# Learned estimates of DFT results for materials that may not exist

Formula; Space group; System; Functional; Remark; Result
Sm₂Ti₂O₅S₂; I4/mmm; N dopant on an O site; ML-r2SCAN with HSE06 band edges; "further charges may be stable; 4f levels left out"; transition level above valence band (0/-1) 0.04 eV
Ru₃Zr on top of Al₂O₃; -; -; ML-r2SCAN; a learned potential made the glass; unrelaxed work of separation 2.49 J/m²